Estimates from a network trained on simulations for possibly hypothetical materials:

Calculations on the (102) surface of CeNiSb2 (space group P4/nmm) with ML-r2SCAN yield a surface energy per unit area of 0.84 J/m2.
Calculations on largely disordered Pb3Ru on amorphous ZrO2 with ML-r2SCAN (remark: a learned potential made the glass; this method failed a lab check) yield an effective work function of 4.11 eV.
With ML-r2SCAN, we obtain for the (100) surface plane of Na4IrV6Ga6 (space group Im-3m) a surface energy per unit area of 0.71 J/m2.
Calculations on Y2Zn2Se5 (space group P-4m2) with ML-r2SCAN+rVV10 yield a bulk modulus B of 66 GPa.
With ML-r2SCAN, we obtain for Sc2Zn5S3O13 (space group P63/m) (at 300 K) a k_L (no isotope scattering) of 1.49 W/(m·K).
Calculations on a Sc3RuC4/diamond(111) stack with ML-r2SCAN yield an interfacial energy per unit area (γ_int) of 2.58 J/m2.
Calculations on Ta2Cu3Sn3Ru6 (space group P63/mmc) with ML-r2SCAN yield a bare plasma frequency ω_pl of 2.48 eV.
With ML-r2SCAN, we obtain for a single sulfur impurity atom in fcc metallic silver a solution energy relative to the elemental solute of 0.40 eV.
With ML-r2SCAN+rVV10, we obtain for La2Ir2Ge (space group P4/mbm) a bulk modulus B of 109 GPa.
Calculations on P3AsSi3 (space group P21/m) with ML-r2SCAN+rVV10 yield a hole effective mass m_h* of 0.48 m_0.
Calculations on Pt(111) on YAlO3(100) (orthorhombic perovskite structure) with ML-r2SCAN+rVV10 with HSE06 band edges yield an E_c − E_F at the interface of 4.06 eV.
With ML-HSE06 + spin-orbit coupling, we obtain for Al0.75Ga0.25As/Si0.25Ge0.75 on GaAs(001) (remark: this method failed a lab check) a band offset VBM(first layer) − VBM(second layer) of -0.85 eV.
Calculations on Cmc21 Si2As2O(100)/R-3c NaNO3(0001) with ML-r2SCAN+rVV10 with HSE06 band edges yield a band offset VBM(film) − VBM(substrate) of 2.51 eV.
With ML-r2SCAN, we obtain for Al12Pd2W4Au (space group P4/mbm) a G of 89 GPa.
With ML-HSE06, we obtain for AgBS2 (space group I-42d) an estimated bandgap of 3.05 eV.
Calculations on FeSc2SnO6 (space group P1) with ML-r2SCAN+U (remark: without LO-TO splitting) yield a maximum zone-center phonon frequency (no LO-TO splitting) of 643 cm⁻¹.
With ML-r2SCAN+rVV10, we obtain for ZnGaAlTe4 (space group I-4) (at 300 K) a k_L (no isotope scattering) of 6.3 W/(m·K).
With ML-r2SCAN+rVV10, we obtain for glassy 65.5MgO–14.9Al2O3–10.3SiO2–9.2ZnO (mol%) (remark: a learned potential made the glass) a density of 3.15 g/cm³.
With ML-r2SCAN, we obtain for FeBi2 (space group P-1) an intrinsic resistivity at 300 K of 80 μΩ-cm.
Calculations on YTiNbO6 (space group P312) with ML-r2SCANh (remark: without LO-TO splitting) yield a maximum zone-center phonon frequency (no LO-TO splitting) of 754 cm⁻¹.
Calculations on the (131) surface of Nd5BSe4 (space group C2/m) with ML-PBEsol yield a surface energy per unit area of 0.67 J/m2.
Calculations on glassy Ge23Ga13Se51S13 with an ML model of a learned potential yield a density of 4.11 g/cm³.
With ML-RPBE, we obtain for the (001) surface plane of velikite (Cu2HgSnS4) a ΔE_N (RPBE) of 2.46 eV.
Calculations on Cu2CdGeTe3S (space group Cm) with ML-r2SCAN yield a r2SCAN-BTE orientationally averaged lattice thermal conductivity at 300 K in the isotopically pure limit of 3.9 W/(m·K).